Machine-learning estimates, not calculations

estimated hybrid DFT (HSE06) gives Sb interstitial migration in rutile GeO2 (q=+1) a migration barrier of 0.86 eV.
ML-hybrid DFT (HSE06) gives Ta interstitial migration in zircon-type ZrSiO4 (q=+1) a migration barrier of 0.71 eV.
ML-DFT (r2SCAN) predicts that Ni interstitial migration in anatase TiO2 (q=+3) has a migration barrier of 0.82 eV.
estimated DFT (r2SCAN) gives H migration by the vacancy mechanism in SiC (F-43m) (3C, on C's site, paired with a vacancy of C, charge -2) a migration barrier of 3.27 eV.
estimated hybrid DFT (HSE06) predicts that Bi migration by the interstitial mechanism in Si (Fd-3m) (diamond-cubic, charge 0) has a migration barrier of 1.24 eV.
ML-predicted DFT (r2SCAN) predicts that Ru interstitial migration in ZnO (q=+1) has a migration barrier of 0.95 eV.
ML-DFT (r2SCAN) predicts that Si migration by the interstitial mechanism in C (Fd-3m) (diamond-cubic, charge +4) has a migration barrier of 2.76 eV.
estimated DFT (r2SCAN) predicts that Ge interstitial migration in ZnSe (q=0) has a migration barrier of 0.66 eV.
ML-estimated hybrid DFT (HSE06) predicts that Si interstitial migration in Ge (q=+1) has a migration barrier of 0.73 eV.
ML-estimated hybrid DFT (HSE06) gives Ni interstitial migration in GaP (q=+1) a migration barrier of 0.37 eV.
estimated DFT (r2SCAN) predicts that Mo interstitial migration in AlN (q=+3) has a migration barrier of 2.1 eV.
ML-hybrid DFT (HSE06) gives N interstitial migration in α-quartz SiO2 (q=0) a migration barrier of 1.36 eV.
ML-estimated hybrid DFT (HSE06) gives Be interstitial migration in bulk 2H-MoS2 (q=0) a migration barrier of 0.93 eV.
ML-predicted hybrid DFT (HSE06) gives Mo interstitial migration in zinc-blende ZnS (q=+4) a migration barrier of 1.6 eV.
surrogate DFT (r2SCAN) gives B-vacancy-assisted migration of B-site Hf in zinc-blende BAs (q=-2) a migration barrier of 3.67 eV.
ML-hybrid DFT (HSE06) predicts that Al-vacancy-assisted migration of Al-site Zn in corundum Al2O3 (q=-3) has a migration barrier of 2.42 eV.